Estimated by a model fitted to DFT

ferroelectric orthorhombic HfO$_{2}$, Li$_{\mathrm{Hf}}$–Ta$_{\mathrm{Hf}}$ by ML-estimated HSE06 (remark: shallow levels aren't counted) -> (−6/−7) thermodynamic transition level above the valence band edge 5.91 eV